Estimated by a model fitted to DFT

Within ML-predicted r²SCAN+rVV10, the Pd₇Se₄(010)/TiW(110) [bcc (110)] interface is found to have a work of separation of 3.92 J m-2.